Neural-network predictions for possibly hypothetical materials (not calculations).

formula & symmetry & system & theory & remark & result \\
\hline
Hg$_{0.0625}$Zn$_{0.5}$Cd$_{0.4375}$Se/GaAs$_{0.125}$P$_{0.875}$ heterostructure on a (110) AlAs$_{0.125}$P$_{0.875}$ substrate & - & - & ML-HSE06 + spin-orbit coupling & this method failed a lab check & electron barrier from the first layer into the second 0.72 eV \\
La$_2$HfO$_5$ & Pnma, no. 62 & at 300 kelvin & ML-r²SCAN & - & isotopically pure lattice thermal conductivity 4.0 W/(m K) \\
a-Ge$_{17}$As$_{55}$Te$_{28}$ (at.%) & - & - & ML-r²SCAN & a learned potential made the glass & static dielectric constant 19.5 \\
Mg$_6$Sb$_3$P & Ia-3, no. 206 & - & ML-r2SCAN+rVV10 & - & electron effective mass 0.32 m_e \\
Sb2O3 & Pccn & Te on Sb's site, in the growth that favours it most & ML-r2SCAN with HSE06 band edges & further charges may be stable & formation energy with Fermi level in mid gap 0.81 eV \\
a-(SiO$_2$)$_{0.633}$(Sc$_2$O$_3$)$_{0.13}$(BaO)$_{0.237}$ & - & - & ML-r2SCAN+rVV10 & a learned potential made the glass & formation energy -3.26 eV/atom \\
BeThN2 & P21 & Li on Be's site & an ML model of the study of a defect (r2SCAN, against HSE06's band edges) & further charges may be stable & defect's formation energy in mid-gap, under the growth that favours it 0.55 eV \\
SiC$_2$N$_4$(110) on BaS$_3$(001) & - & - & ML-r2SCAN+rVV10 with HSE06 band edges & - & valence offset (film less substrate) -1.10 eV \\
HfGeS$_4$ & Cmc2$_1$, no. 36 & single Ge ↔ Hf site swap, charge: 0 & ML-r2SCAN+rVV10 & - & energy to exchange two nearby atoms 1.14 eV \\
CaRu$_4$Au$_8$ & I4/mmm, no. 139 & - & ML-r²SCAN & - & plasma frequency 3.72 eV \\
a-(HfO$_2$)$_{0.75}$(Nb$_2$O$_5$)$_{0.25}$ & - & - & ML-r2SCAN with HSE06's shift & a learned potential made the glass; this method failed a lab check & predicted Tauc gap 4.32 eV \\
CuTe$_2$ & P-3m1, no. 164 & migration of the Te vacancy, path: the easiest & ML-r2SCAN+rVV10 on a learned potential's paths & - & migration barrier 0.57 eV \\
a-(ZnO)$_{0.87}$(TeO$_2$)$_{0.13}$ & - & - & ML-r2SCAN+rVV10 & a learned potential made the glass & density 5.58 g/cm³ \\
F-43m InAs(110) on Pbam Pb3O4(100) & - & - & ML-r2SCAN+rVV10 with HSE06 band edges & - & valence offset (film less substrate) 1.12 eV \\
LiYB4 & Cmmm & - & ML-r²SCAN & - & mean linear thermal expansion at 300 K 9.6 ppm/K \\
Li$_4$Mg$_2$GaSn & P-4m2, no. 115 & - & ML-r²SCAN & - & predicted band gap 0.00 eV \\
RuZr/amorphous Al$_2$O$_3$ stack, interfacial oxygen 7 nm⁻² & - & - & ML-r²SCAN & a learned potential made the glass & unrelaxed work of separation 2.84 J/m² \\
PtSnO$_4$ & I4$_1$md, no. 109 & migration of the Pt vacancy, ion charge: 2, path: the easiest & ML-HSE06 on a learned potential's paths & - & migration barrier 2.77 eV \\
Zr3TaReN3 & Fmmm & (100) surface & ML-RPBE & - & adsorption energy of H by RPBE -0.60 eV \\
Cs3ReO5 & P212121 & C on O's site & ML-r2SCAN with HSE06 band edges & further charges may be stable & transition level above valence band (0/-1) 3.23 eV \\
ZrSc$_7$Ga$_{21}$Te$_3$Os$_8$ & P-31m, no. 162 & - & ML-r²SCAN & - & predicted band gap 0.00 eV \\
Si(110) with a ZrVSi overlayer, with H segregated at the interface & - & - & ML-r2SCAN with HSE06 band edges & this method failed a lab check & electron barrier 0.34 eV \\
Mg$_2$NbN$_3$(110) surface & Cmc2$_1$, no. 36 & - & ML-r²SCAN & - & surface energy 1.72 J/m2 \\
monolayer BiOCl on Cd(0001) & - & - & ML-r2SCAN+rVV10 with HSE06 band edges & this method failed a lab check & electron barrier -0.36 eV \\